Estimates for ideal, clean interfaces

Calculations on hexagonal BaAg5(0001) grown on rhombohedral Bi(0001) with estimated r2SCAN+rVV10 yield an interface separation energy of 0.87 J m⁻².
With estimated r2SCAN+rVV10, we obtain for cubic VH2(110) grown on monoclinic InTaO4(110) (remark: this method failed a lab check: work of separation) an interface separation energy of 1.96 J m⁻².
Calculations on cubic LaTe(100) grown on rhombohedral Ti5Al2C3(0001) with estimated r2SCAN+rVV10 yield an interface separation energy of 1.89 J m⁻².
Calculations on tetragonal CuAu(101) grown on rhombohedral RbLaSe2(10-14) with estimated r2SCAN+rVV10 (remark: this method failed a lab check: work of separation) yield an interface separation energy of 0.93 J m⁻².
With estimated r2SCAN+rVV10, we obtain for Cu(111) bonded to fluorite-type BaF2(111) (remark: this method failed a lab check: a work of adhesion's change between two substrates) a work of interfacial separation per unit area of 0.46 J m⁻².
With estimated r2SCAN+rVV10, we obtain for tetragonal FePt(001) grown on orthorhombic Cu3Ge(001) an interface separation energy of 3.52 J m⁻².
With estimated r2SCAN+rVV10, we obtain for tetragonal WSi2(001) grown on cubic BP(110) (remark: this method failed a lab check: work of separation) an interface separation energy of 2.4 J m⁻².
With estimated r2SCAN+rVV10, we obtain for P4132 Mo3Al2C(110) on Pm-3m KMgH3(110) (remark: this method failed a lab check: work of separation) an interface separation energy of 1.59 J m⁻².
With estimated r2SCAN+rVV10, we obtain for trigonal Sc2C(0001) grown on tetragonal TbPO4(110) (remark: this method failed a lab check: work of separation) an interface separation energy of 2.05 J m⁻².
Calculations on tetragonal ZnIn2Te4(100) grown on tetragonal BaHCl(001) with estimated r2SCAN+rVV10 yield an interface separation energy of 0.21 J m⁻².
With estimated r2SCAN+rVV10, we obtain for orthorhombic ZrSi2(021) grown on tetragonal Pt3Ge(211) an interface separation energy of 3.52 J m⁻².
Calculations on hexagonal AlTi4N3(0001) grown on orthorhombic RuB2(100) with estimated r2SCAN+rVV10 yield an interface separation energy of 4.93 J m⁻².
With estimated r2SCAN+rVV10, we obtain for hexagonal Tm(10-10) grown on cubic SrTiO3(100) (remark: this method failed a lab check: work of separation) an interface separation energy of 2.96 J m⁻².
Calculations on CuAu(101) bonded to tugarinovite-type WO2(111) with estimated r2SCAN+rVV10 (remark: this method has passed no lab check, and failed one on pairs that react) yield a work of interfacial separation per unit area of 1.95 J m⁻².
Calculations on cubic Pt(111) grown on cubic Co2MnSi(111) with estimated r2SCAN+rVV10 yield an interface separation energy of 4.84 J m⁻².
With estimated r2SCAN+rVV10, we obtain for TaN(11-20) [P-62m] grown on orthorhombic FeAl3Si2(001) an interface separation energy of 2.82 J m⁻².
With estimated r2SCAN+rVV10, we obtain for cubic PbTiO3(100) grown on cubic TlBr(100) an interface separation energy of 0.51 J m⁻².
Calculations on Ce(001) on PtCoO2(11−20) (delafossite structure) with estimated r2SCAN+rVV10 (remark: this method has passed no lab check, and failed one on pairs that react) yield a work of interfacial separation per unit area of 4.6 J m⁻².
With estimated r2SCAN+rVV10, we obtain for GaSe(0001) [P63/mmc] grown on orthorhombic Sc2Se3(001) an interface separation energy of 0.26 J m⁻².
Calculations on Ce(001) bonded to Ti-terminated Mn5Si3-type Ti5Si3(10−11) with estimated r2SCAN+rVV10 (remark: this method has passed no lab check, and failed one on pairs that react) yield a work of interfacial separation per unit area of 2.91 J m⁻².
With estimated r2SCAN+rVV10, we obtain for hexagonal Er(10-10) grown on orthorhombic Ta3N5(110) (remark: this method failed a lab check: work of separation) an interface separation energy of 3.51 J m⁻².
With estimated r2SCAN+rVV10, we obtain for I4/mmm Bi2O2Se(112) on I41/a SrMoO4(101) an interface separation energy of 0.8 J m⁻².
Calculations on tetragonal Zr3Te(100) grown on cubic AlP(110) with estimated r2SCAN+rVV10 (remark: this method failed a lab check: work of separation) yield an interface separation energy of 2.13 J m⁻².
Calculations on Pnma CoB(110) on I-42m Cu2ZnGeSe4(001) with estimated r2SCAN+rVV10 (remark: this method failed a lab check: work of separation) yield an interface separation energy of 1.61 J m⁻².